1. BaTiO₃(11-20) (R3m)/Co(100) (Fm-3m) interface: ML-r²SCAN+rVV10 (remark: this method failed a lab check) work of separation W_sep 1.52 J/m²
2. ThN(100) (Fm-3m)/Cs₂S(101) (Pnma) interface: ML-r²SCAN+rVV10 (remark: this method failed a lab check) work of separation W_sep 0.43 J/m²
3. P₂O₅(100) (Pnma)/BN(110) (F-43m) interface: ML-r²SCAN+rVV10 (remark: this method failed a lab check) work of separation W_sep 0.24 J/m²
4. Ba₄As₂O(101) (I4/mmm)/Sb₂Se₃(100) (Pnma) interface: ML-r²SCAN+rVV10 (remark: this method failed a lab check) work of separation W_sep 0.78 J/m²
5. R-3m NaRhO2(10-14) on Cmcm Y3Ge4(001): ML-r²SCAN+rVV10 (remark: this method failed a lab check) work of separation W_sep 2.32 J/m²
6. Ag(111) (Fm-3m)/NaInS₂(10-14) (R-3m) interface: ML-r²SCAN+rVV10 (remark: this method failed a lab check) work of separation W_sep 0.77 J/m²
7. MoSe₂(0001) (P6₃/mmc)/InVO₄(011) (Cmcm) interface: ML-r²SCAN+rVV10 (remark: this method failed a lab check) work of separation W_sep 0.32 J/m²
8. Co(111) (Fm-3m)/CuGaTe₂(110) (I-42d) interface: ML-r²SCAN+rVV10 (remark: this method failed a lab check) work of separation W_sep 1.78 J/m²
9. Ge(111) (Fd-3m)/Pr₂O₂S(0001) (P-3m1) interface: ML-r²SCAN+rVV10 (remark: this method failed a lab check) work of separation W_sep 0.97 J/m²
10. Ag₂GeO₃(011) (P2₁2₁2₁)/InGaP₂(100) (P-4m2) [zincblende (110)] interface: ML-r²SCAN+rVV10 (remark: this method failed a lab check) work of separation W_sep 1.61 J/m²
11. Ar(110) (Fm-3m)/Sb₂Te₃(0001) (R-3m) interface: ML-r²SCAN+rVV10 (remark: this method failed a lab check) work of separation W_sep 0.12 J/m²
12. SnWO₄(010) (Pnna)/Cu₂HgSiSe₄(110) (Pmn2₁) interface, lattice match 2: ML-r²SCAN+rVV10 (remark: this method failed a lab check) work of separation W_sep 0.33 J/m²
13. I4/mcm CuAl2(211) on Fm-3m TiN(100): ML-r²SCAN+rVV10 (remark: this method failed a lab check) work of separation W_sep 1.49 J/m²
14. GdTaO₄(11-1) (P2/c)/CuAlSe₂(101) (I-42d) interface: ML-r²SCAN+rVV10 (remark: this method failed a lab check) work of separation W_sep 0.86 J/m²
15. ZnS(10-10) (P6₃mc) [4H polytype]/CuInTe₂(001) (I-42d) interface: ML-r²SCAN+rVV10 (remark: this method failed a lab check) work of separation W_sep 0.47 J/m²
16. I-42d CdSnP2(110) on P21/m ZrS3(001): ML-r²SCAN+rVV10 (remark: this method failed a lab check) work of separation W_sep 0.23 J/m²
17. KI(110) (Fm-3m)/ZrO₂(001) (P4₂/nmc) interface: ML-r²SCAN+rVV10 (remark: this method failed a lab check) work of separation W_sep 0.39 J/m²
18. SrPd₂(100) (Fd-3m)/SnF₃(100) (Fm-3m) interface: ML-r²SCAN+rVV10 (remark: this method failed a lab check) work of separation W_sep 2.01 J/m²
19. ZnTiO₃(0001) (R-3)/SrS(100) (Fm-3m) interface: ML-r²SCAN+rVV10 (remark: this method failed a lab check) work of separation W_sep 1.01 J/m²
20. RbLuO₂(0001) (R-3m)/Cu₂SnTe₃(010) (Imm2) interface: ML-r²SCAN+rVV10 (remark: this method failed a lab check) work of separation W_sep 0.39 J/m²
21. C(0001) (P6₃/mmc)/Zr₃Si(110) (P4₂/n) interface: ML-r²SCAN+rVV10 (remark: this method failed a lab check) work of separation W_sep 1.66 J/m²
22. ErMg(110) (Pm-3m)/AlPO₄(0001) (P3₁21) interface: ML-r²SCAN+rVV10 (remark: this method failed a lab check) work of separation W_sep 2.59 J/m²
23. CaZn₂As₂(0001) (P-3m1)/CaF₂(111) (Fm-3m) interface: ML-r²SCAN+rVV10 (remark: this method failed a lab check) work of separation W_sep 0.47 J/m²
24. CoCr₂O₄(110) (Fd-3m)/MgB₇(010) (Imma) interface: ML-r²SCAN+rVV10 (remark: this method failed a lab check) work of separation W_sep 2.70 J/m²